# Properties predicted by machine learning (not calculations)

crystal  theory  remark  static dielectric constant
amorphous As$_{0.59}$Te$_{0.26}$S$_{0.15}$  ML-DFT-r2SCAN  a learned potential made the glass  18
amorphous Sc$_{0.27}$Ge$_{0.29}$Te$_{0.06}$S$_{0.38}$  ML-DFT-r2SCAN  a learned potential made the glass  22
amorphous Ge$_{0.25}$Si$_{0.43}$Sb$_{0.32}$  ML-DFT-r2SCAN  a learned potential made the glass  21
amorphous silicon boron oxynitride (B/(Si+B) = 0.4, N/(N+O) = 0.35)  ML-DFT-r2SCAN  a learned potential made the glass  4.7